Rough figures, taken from calculations and perturbed at random.

For the migration energy for two-dimensional diffusion in the (0 0 1) plane for migration of the Mo interstitial in GaInAs₂ (P4̄m2, No. 115, ordered zinc-blende, q=+2, unpaired electrons: 2) (remark: The search reached its limit of time before it had tried every likely hop, so a lower path is likelier than usual; If the spin changes on the way, to 4 unpaired electrons, the barrier in r2SCAN could be as low as 0.62 eV; If the spin changes on the way, to 4 unpaired electrons, the barrier in HSE06 could be as low as 0.62 eV), the approximate r2SCAN value is about 1.35 eV.
The upper bound to the energy barrier for 2D migration in the (1 0 0) plane for migration of the Li interstitial in Si₂N₂O (Cmc2₁, No. 36, orthorhombic, q=+1), according to approximate r2SCAN, is about 2.41 eV.
This section concerns an interstitial H atom neighboring S on a lattice site in C (Fd3̄m, No. 227), whose association energy (S_C[+] + Hᵢ[0] → (S_C–Hᵢ)[+], energy released on pairing) in approximate HSE06 is 3.18 eV.
Density functional theory with approximate HSE06 puts the association energy (neutral defects, energy released on pairing) for N at the O position neighboring Cu at the Zn position in B4 ZnO at 0.4 eV.
In the case of Zr migration by the vacancy mechanism in Ta (Im-3m, bcc, on Ta's site, paired with a vacancy of Ta), the peak energy of the highest guest-atom jump from approximate r2SCAN is 0.12 eV.
For MgBr2 on PbI2, the approximate r2SCAN+rVV10 with HSE06 band edges conduction band step from the bottom layer to the top layer is 2.14 eV.
As for a bilayer with Mo₀.₇₅W₀.₂₅Se₂ on top of WSe₂, the conduction band step from the bottom layer to the top layer with approximate r2SCAN+rVV10 with HSE06 band edges comes out at about -0.4 eV.
Approximate r2SCAN predicts the migration energy for two-dimensional diffusion in the (0 0 1) plane for migration of the Mg interstitial in AlN (P6₃mc, No. 186, wurtzite, q=+2) to be about 2.1 eV.
What does approximate r2SCAN+rVV10 with HSE06 band edges give for the conduction band step from the bottom layer to the top layer of a bilayer with Mg(OH)₂ on top of MoSi₂N₄? about 2.62 eV.
System: C on O's site next to N on O's site in alpha-Al2O3 (R-3c) (remark: C_O–N_O(+5) may not be converged; the host may rearrange around C_O–N_O(+3)); functional: approximate HSE06; (5+/3+) level relative to the valence band maximum: about 1.03 eV.
For NbAl3 on SiGe(001) (remark: this method failed its lab check), the hole barrier height at the approximate r2SCAN with HSE06 band edges level of theory is about 0.3 eV.
As for Sn at the Zn position neighboring Cl at the O position in wurtzite ZnO (P6₃mc, No. 186), the metastable (3+/2+) level's depth below the conduction band minimum with approximate HSE06 comes out at -0.4 eV.
Property: (0/-) level relative to the valence band maximum; system: a N vacancy neighboring Al at the Si position in sinoite (Si₂N₂O) (remark: Al_Si–v_N can rearrange into a lower defect); approximate PBE0 value: 4.53 eV.
The table lists the approximate r2SCAN with HSE06 band edges electron barrier height for a Ti₂Pd₃ contact to diamond(111) (remark: this method failed its lab check) as 4.36 eV.
With the approximate r2SCAN (Ansatz, on a learned potential's structure, grain ang: 15, mesh ang: 45, relaxed ang: 10) functional, the grain boundary segregation energy per defect for a Σ13(320) GB in Rh with S_i (site 1) + Si_Rh (roomy site) + P_Rh (tight site) works out to -0.8 eV.
For reference, the approximate HSE06 3D migration barrier for migration of the N_O–V_O pair in Y₂O₃ (Ia3̄, No. 206, bixbyite, q=-1) (remark: At the highest saddle the closed shell isn't the lowest electronic state) is 2.63 eV.
Result for migration of the Pd interstitial in AlAs (F4̄3m, No. 216, zinc-blende, q=0) (remark: The lowest form's or the saddle's largest moves, in the smaller cell and then in HSE06, add up to over 0.8 Å, so HSE06's value is less sure), approximate r2SCAN level, 3D migration barrier: 0.0 eV.
Modelling the Sb-for-Si substitution in layer 2 of wide a-Ti₀.₅₀(Si,Ge)0.50/Si₀.₅Ge₀.₅ interface sample 6 (site 3, NN: 2 Ge + 2 Si) with approximate r2SCAN (VASP, relaxed), one finds that the E_seg relative to the bulk is about -0.97 eV.
